Properties predicted by machine learning for materials that may not exist.

With ML-r²SCAN with HSE06 band edges, we obtain for Al on top of ZnO(000-1) (remark: this method failed a lab check) an electron barrier of -0.35 eV.
Calculations on HfW$_{2}$ on top of BP(001) with ML-r²SCAN with HSE06 band edges (remark: this method failed a lab check) yield an electron barrier of 0.92 eV.
With ML-r²SCAN with HSE06 band edges, we obtain for PdCoO$_{2}$ on top of Si(100), with interfacial Ir (remark: this method failed a lab check) an electron barrier of 0.40 eV.
Calculations on VPt on top of Si(100), with interfacial Ag with ML-r²SCAN with HSE06 band edges (remark: this method failed a lab check) yield an electron barrier of 0.63 eV.